Machine-learning estimates for possibly hypothetical materials (not simulated directly).

| compound | space group | functional | refractive index n (λ = 589 nm) |
|---|---|---|---|
| MgV4O8 | F-43m | ML-r2SCAN+U shifted to the HSE06 gap | 2.7 |
| CuUBr6 | P1 | ML-r2SCAN+rVV10 shifted to the HSE06 gap | 2.3 |
| Ca2(OH)3Cl | P21/m | ML-r2SCAN+rVV10 shifted to the HSE06 gap | 1.7 |
| SrCa2N2 | I4/mmm | ML-r2SCAN shifted to the HSE06 gap | 2.7 |
| B10H10N4O2 | P-1 | ML-r2SCAN+rVV10 shifted to the HSE06 gap | 1.8 |
| Mg35Mn4GeO40 | Cm | ML-r2SCAN+U shifted to the HSE06 gap | 1.8 |
| Fr2KYbF6 | Fm-3m | ML-r2SCAN+rVV10 shifted to the HSE06 gap | 1.5 |
| Sr(BH4)2 | P42/m | ML-r2SCAN shifted to the HSE06 gap | 1.6 |
| GeSe3S | Ama2 | ML-r2SCAN+rVV10 shifted to the HSE06 gap | 2.8 |
| TlCr2V3S8 | Cm | ML-r2SCAN+rVV10 shifted to the HSE06 gap | 3.5 |
| Cs3NaCuSnCl9 | P1 | ML-r2SCAN shifted to the HSE06 gap | 1.8 |
| Sr2CaLa6Se12 | Pmmm | ML-r2SCAN shifted to the HSE06 gap with spin–orbit coupling | 2.8 |
| K2Pt(SH)6 | P-3 | ML-r2SCAN+rVV10 shifted to the HSE06 gap | 2.2 |
| BaAc2Mn2Si4O14 | C2 | ML-r2SCAN+U shifted to the HSE06 gap | 1.8 |
| Cs2TeF6 | P63mc | ML-r2SCAN shifted to the HSE06 gap | 1.6 |
| Sr5B4TeO14 | P4/mnc | ML-r2SCAN shifted to the HSE06 gap | 1.7 |